# ML estimates for real and hypothetical materials (not simulated directly)

intermetallic BaNb<sub>21</sub>Ga<sub>2</sub>W<sub>14</sub> [C2/c]
functional: ML-r²SCAN
formation energy: -0.04 eV per atom

CuNiAgPd6 [P42/mmc]
functional: ML-r²SCAN
formation energy: -0.02 eV per atom

intermetallic Sr<sub>2</sub>IrSn<sub>2</sub> [I4/mmm]
functional: ML-r²SCAN
formation energy: -0.56 eV per atom

NaCu2Se2 [P-3m1]
functional: ML-r²SCAN
formation energy: -0.55 eV per atom

Si<sub>8</sub>OCl<sub>3</sub> [C2/m]
functional: ML-GGA-PBEsol
formation energy: -0.63 eV per atom

ordered Sn<sub>0.75</sub>Ge<sub>0.25</sub>S<sub>2</sub> [P2/m]
functional: ML-r²SCAN+rVV10
formation energy: -0.44 eV per atom

yttrium palladium phosphide YPd<sub>5</sub>P<sub>2</sub> [I4/mmm]
functional: ML-r²SCAN
formation energy: -0.77 eV per atom

Cr<sub>2</sub>Sb<sub>6</sub>MoO<sub>24</sub> [C2/m]
functional: ML-r²SCAN
formation energy: -1.53 eV per atom

intermetallic Ca<sub>7</sub>Mg<sub>49</sub>Mn<sub>7</sub>W<sub>6</sub> [P4mm]
functional: ML-r²SCAN
formation energy: 0.06 eV per atom

intermetallic YPd<sub>2</sub>In<sub>7</sub> [I4/mmm]
functional: ML-r²SCAN
formation energy: -0.50 eV per atom

Au6Zn2Si [C2/m]
functional: ML-r²SCAN
formation energy: -0.05 eV per atom

intermetallic La<sub>2</sub>Mn<sub>2</sub>InAu [P3m1]
functional: ML-r²SCAN
formation energy: -0.43 eV per atom

ytterbium boride YbB [Cmcm]
functional: ML-r²SCAN
formation energy: -0.30 eV per atom

Sr<sub>2</sub>Li<sub>2</sub>Mg<sub>15</sub>MnTcW<sub>2</sub> [I-4m2]
functional: ML-GGA-PBEsol
formation energy: 0.13 eV per atom

neodymium copper bismuth antimonide Nd<sub>3</sub>Cu<sub>3</sub>Bi<sub>7</sub>Sb [P6/mmm]
functional: ML-r²SCAN+rVV10
formation energy: -0.43 eV per atom

lanthanum uranium oxide LaUO<sub>4</sub> [R-3m]
functional: ML-r²SCAN
formation energy: -3.78 eV per atom

samarium titanium nitride SmTi<sub>4</sub>N<sub>6</sub> [C2/m]
functional: ML-GGA-PBEsol
formation energy: -1.68 eV per atom

Al<sub>2</sub>Ti<sub>3</sub>O<sub>2</sub>N<sub>4</sub> [R-3m]
functional: ML-r²SCAN
formation energy: -2.16 eV per atom

Y<sub>8</sub>Pt<sub>3</sub>Se<sub>4</sub>S [R-3m]
functional: ML-r²SCAN
formation energy: -1.79 eV per atom

CuRhIrS4 [Cm]
functional: ML-r²SCAN
formation energy: -0.50 eV per atom

Pd<sub>2</sub>P<sub>3</sub>S [P2<sub>1</sub>]
functional: ML-r²SCAN+rVV10
formation energy: -0.44 eV per atom

AgMo7F48 [Immm]
functional: ML-HSE06+D3
formation energy: -2.26 eV per atom

yttrium iridium indium silicide Y<sub>2</sub>IrInSi [P4/mmm]
functional: ML-r²SCAN
formation energy: -0.80 eV per atom

SrTi<sub>4</sub>Nb<sub>2</sub>In<sub>2</sub>PtO<sub>12</sub> [P1]
functional: ML-HSE
formation energy: -2.56 eV per atom